Neural-network predictions for real and hypothetical materials (not first-principles results)

According to ML-r²SCAN, ordered Zn0.5Cd0.5CuGeO4 [P1, No. 1] has a maximum longitudinal piezoelectric stress coefficient of 0.77 C/m².
At the ML-r²SCAN level, IrAgZn4 [C2/m, No. 12] shows a daylight transmittance of a 10 nm film of 30.3 %.